{"formula": "Ra28AlSb7As10O16", "sg": "C2/m", "xc": "ML-r2SCAN+rVV10", "predicted aV (lowest direct gap) [eV]": 0.20}
{"formula": "Mg2MnBa2Se6", "sg": "C2/m", "xc": "ML-r2SCAN", "predicted aV (lowest direct gap) [eV]": -0.51}